Estimated by a model fitted to DFT

With ML-estimated HSE06, we obtain for Be on Al's site next to C on Al's site in α-Al2O3 in R-3c (remark: shallow levels aren't counted) a (3+/2+) thermodynamic transition level above the valence band edge of 0.04 eV.
Calculations on interstitial Co next to interstitial N in wurtzite GaN in P63mc with estimated HSE06 yield a pairing energy for neutral defects (positive if bound) of 2.16 eV.
Calculations on the Li–Cu complex (LiZr–CuZr) in monoclinic zirconium(IV) oxide with ML-predicted HSE06 yield a pairing energy for Fermi level at the host's own trapped hole's level (positive if bound) of 0.21 eV.
With ML-predicted HSE06, we obtain for the Nb–Al complex (NbCd–AlCd) in cadmium(II) telluride (remark: shallow levels aren't counted) a (2+/+) thermodynamic transition level above the valence band edge of 1.12 eV.
Calculations on Ta diffusing interstitially in cuprite red copper oxide (net charge +5) with ML-estimated r2SCAN yield a migration barrier of 1.42 eV.
Calculations on the Fe–Ag complex (Fe_{i}–Ag_{Sn}) in rutile tin(IV) oxide with ML-estimated HSE06 yield a pairing energy for neutral defects (positive if bound) of 5.38 eV.
Calculations on the Ni–Ga complex (Ni_{i}–Ga_{O}) in rhombohedral lanthanum aluminium oxide with estimated HSE06 yield a pairing energy for n-type limit, EF = Ec (positive if bound) of 0.91 eV.
Calculations on Ga on In's site next to Te on O's site in bixbyite In2O3 in Ia-3 with ML-predicted HSE06 (remark: shallow levels aren't counted) yield a (4+/2+) thermodynamic transition level above the valence band edge of 0.89 eV.
Calculations on vanadium replacing Si adjacent to P replacing Si in 3C-carborundum in #216 with ML-estimated HSE06 yield a pairing energy for EF = Ev + Eg/2 (positive if bound) of 0.09 eV.
Calculations on the Sn–Mg complex (SnSi–MgSi) in zinc-blende SiGe (alloy in an ordered configuration) with ML-estimated HSE06 yield a pairing energy for Mg_{Si}^{2-} + Sn_{Si}^{0} ⇌ (Mg_{Si}-Sn_{Si})^{2-} (positive if bound) of -0.02 eV.
With ML-estimated HSE06, we obtain for the Ti–Ti complex (TiAl–TiAl) in aluminium arsenide a pairing energy for Ti_{Al}^{+} + Ti_{Al}^{+} ⇌ (Ti_{Al}-Ti_{Al})^{2+} (positive if bound) of -0.26 eV.
With ML-HSE06, we obtain for the Na–Lu complex (Na_{i}–Lu_{Hf}) in monoclinic hafnium(IV) oxide in #14 (remark: shallow levels aren't counted) a (+/0) thermodynamic transition level above the valence band edge of 0.29 eV.
Calculations on interstitial Mn next to interstitial N in zinc-blende InP in F-43m with ML-HSE06 yield a pairing energy for Mn_{i}^{+} + N_{i}^{-} ⇌ (Mn_{i}-N_{i})^{0} (positive if bound) of 1.51 eV.
With estimated HSE06, we obtain for the Zr–Be complex (Zr_{i}–Be_{Zr}) in hafnium zirconate in #7 (alloy in an ordered configuration) a pairing energy for Be_{Zr}^{2-} + Zr_{i}^{0} ⇌ (Be_{Zr}-Zr_{i})^{2-} (positive if bound) of 1.32 eV.
Calculations on the Li–Li complex (Li_{i}–Li_{i}) in gallium monoarsenide with estimated HSE06 yield a pairing energy for Li_{i}^{+} + Li_{i}^{+} ⇌ (Li_{i}-Li_{i})^{2+} (positive if bound) of -0.3 eV.
Calculations on the Fe–S complex (Fe_{i}–S_{N}) in aluminium nitride with ML-HSE06 yield a pairing energy for n-type limit, EF = Ec (positive if bound) of 0.36 eV.
With estimated HSE06, we obtain for Re diffusing interstitially in gallium monophosphide (net charge 0) a migration barrier of 1.11 eV.
Calculations on the Pt–Ag complex (PtSi–AgSi) in elemental silicon with ML-predicted HSE06 yield a pairing energy for Ag_{Si}^{-} + Pt_{Si}^{0} ⇌ (Ag_{Si}-Pt_{Si})^{-} (positive if bound) of 1.72 eV.
With surrogate HSE06, we obtain for the N–Cd complex (NO–CdGa) in monoclinic gallium sesquioxide a pairing energy for Cd_{Ga}^{-} + N_{O}^{-} ⇌ (Cd_{Ga}-N_{O})^{2-} (positive if bound) of -0.73 eV.
With ML-predicted r2SCAN, we obtain for N diffusing interstitially in garnet Y3Al5O12 (singly positive) a migration barrier of 1.25 eV.
With estimated HSE06, we obtain for Na on Ti's site next to interstitial F in anatase TiO2 in I41/amd a pairing energy for neutral defects (positive if bound) of 1.3 eV.
With surrogate HSE06, we obtain for the Be–Ti complex (Be_{i}–Ti_{B}) in c-boron nitride a pairing energy for Ti_{B}^{0} + Be_{i}^{0} ⇌ (Ti_{B}-Be_{i})^{0} (positive if bound) of 1.7 eV.
With ML-predicted r2SCAN, we obtain for diffusion of the As_{O}-Va_{O} complex in hexagonal lanthanum sesquioxide (singly positive) a migration barrier of 1.91 eV.
Calculations on W diffusing interstitially in rhombohedral yttrium oxide fluoride (singly positive) with estimated HSE06 yield a migration barrier of 1.54 eV.
Calculations on the O–C complex (OGe–CGe) in germanium with ML-HSE06 (remark: shallow levels aren't counted) yield a (0/−) thermodynamic transition level above the valence band edge of 0.63 eV.
With estimated HSE06, we obtain for La on Ce's site next to Si on Ce's site in ceria (CeO2) in Fm-3m a pairing energy for La_{Ce}^{+} + Si_{Ce}^{+} ⇌ (La_{Ce}-Si_{Ce})^{2+} (positive if bound) of 0.72 eV.
With ML-estimated HSE06, we obtain for the Lu–F complex (LuMg–FO) in magnesium monoxide (remark: shallow levels aren't counted) a (+/0) thermodynamic transition level above the valence band edge of 5.93 eV.
Calculations on the Na–C complex (NaZn–CO) in zinc monoxide with surrogate HSE06 yield a pairing energy for C_{O}^{4+} + Na_{Zn}^{-} + 2 h⁺ ⇌ (C_{O}-Na_{Zn})^{5+} (positive if bound) of 4 eV.
Calculations on Ge on C's site next to Te on C's site in C in Fd-3m with surrogate HSE06 yield a pairing energy for n-type limit, EF = Ec (positive if bound) of -1.13 eV.
Calculations on the Hf–Ca complex (HfSi–CaSi) in alpha-quartz silicon(IV) oxide in #154 with estimated HSE06 yield a pairing energy for Ca_{Si}^{+} + Hf_{Si}^{0} ⇌ (Ca_{Si}-Hf_{Si})^{+} (positive if bound) of 0.71 eV.
With ML-estimated HSE06, we obtain for Be on Ga's site next to Sn on Ga's site in CuAu-I ordered InGaAs2 in P-4m2 (an ordered alloy) a pairing energy for Be_{Ga}^{-} + Sn_{Ga}^{+} ⇌ (Be_{Ga}-Sn_{Ga})^{0} (positive if bound) of 0.29 eV.
With ML-predicted HSE06, we obtain for diffusion of the Ta_{Zn}-Va_{Zn} complex in zinc-blende ZnS (doubly negative) a migration barrier of 1.63 eV.